Throughout this document, values are a machine-learned model's estimates of what the named functional would produce, not calculations or measurements. Some random noise has been added.

The value we adopt for the ML-r2SCAN+rVV10 work of separation after relaxation of Ga(010) in contact with W2C(111) (ζ-Fe2N structure) across an interface containing S impurities at 6.8e14 cm⁻² (remark: this method has passed no lab check, and failed one on pairs that react) is about 1.0 J/m2.
Using ML-r2SCAN, we find that the relaxed adhesion energy (work per area to split the interface, minimized over which surface keeps the impurity) for Ag(111) on TiSi2(111) (C49 structure) with a sheet density of 4.9e14 O atoms per cm² where the two meet (remark: not checked against measurements) is about 0.9 J/m².
Turning to Sn(100) bonded to CaF2(111) (fluorite structure) with 11.4 S atoms per square nanometre in between (remark: this method failed a lab check: a work of adhesion's change between two substrates), the ML-r2SCAN+rVV10 work of adhesion (energy per area to part the interface into relaxed surfaces, leaving the impurity where the energy is lower) amounts to about 0.3 J/m2.
Applied to a layer of Cu(111) on a substrate of rhombohedral MoB2-type MoB2(10-14) with 5.7 atoms/nm² of Cl sandwiched between them (remark: this method has passed no lab check, and failed one on pairs that react), ML-r2SCAN+rVV10 gives the work of separation after relaxation as 0.60 J/m2.
If ML-r2SCAN+rVV10 is used for a film of Sn(100) on Mo-ended cubic perovskite-type SrMoO3(001) with N at 0.80 monolayer coverage at the interface (remark: this method has passed no lab check, and failed one on pairs that react), the resulting relaxed separation energy per unit area is 0.7 J/m².
For the work of separation (relaxed, with the impurity staying on whichever surface gives the lower energy) of Tl(0001) on BaWO4(001) (scheelite structure) with a sheet density of 8.7e14 Mn atoms per cm² where the two meet (remark: not checked against measurements), ML-r2SCAN yields 0.2 J/m2.
For the Ir(111)/GaN(10-10) (wurtzite structure) junction incorporating a sheet density of 1.1e15 Ti atoms per cm² (remark: this method failed its lab check), the ML-r2SCAN+rVV10 relaxed film-substrate work of separation is 3.5 J/m².
We consider Al(111) bonded to C40-type TaSi2(11-21) with F at an areal density of 5.2 nm^-2 in between (remark: not checked against measurements), for which the ML-r2SCAN relaxed film-substrate work of separation is 1.2 J/m².
Q: What is the ML-r2SCAN work of separation after relaxation for MoO2(100) (tugarinovite structure) covered first with 11.0 atoms of N per square nanometre and then with Pd(111) (remark: not checked against measurements)? A: 0.0 J/m2.
The value we adopt for the ML-r2SCAN interfacial work of separation of Be(0001) deposited over a sheet density of 5.9e14 S atoms per cm² on MgF2(101) (rutile structure) (remark: not checked against measurements) is 0.04 J/m².
For Ru(0001)/Si-ended X1 oxyorthosilicate-type La2SiO5(010) with 3.2e14 atoms/cm² of N between film and substrate (remark: this method failed a lab check: a work of adhesion's change between two substrates), the ML-r2SCAN+rVV10 work of separation after relaxation is 0.9 J/m2.
For Fe2P-type Pd2Si(0001) coated with Ir(111), with 5.5e14 atoms/cm² of O at the boundary (remark: this method has passed no lab check, and failed one on pairs that react), the work of separation after relaxation expected from ML-r2SCAN+rVV10 is 1.9 J/m².
In the ML-r2SCAN description of a film of Sn(100) on delafossite-type PdCoO2(01-12) with O at a coverage of 1.17 ML at the interface (remark: not checked against measurements), the relaxed separation work is 0.8 J/m2.
The ML-r2SCAN+rVV10 relaxed work of adhesion for Ti(0001) deposited over Mn impurities at 8.9e14 cm⁻² on rock salt-type ScN(001) (remark: this method failed its lab check) is 3.0 J/m2.
